| Compound | Space group | Method | Work function [eV] |
|---|---|---|---|
| CaMg2Ni(111) surface | Cmcm, #63 | ML-DFT-r2SCAN | 3.22 |